Surrogate-model predictions

surrogate r²SCAN+rVV10 gives a cubic CoAl (110)/cubic TmIn3 (110) stack a work of separation of 2.41 J/m².

surrogate r²SCAN+rVV10 gives a tetragonal Sn (100)/cubic Cs2GeF6 (110) stack (remark: this method failed a lab check: work of separation) a work of separation of 0.34 J/m².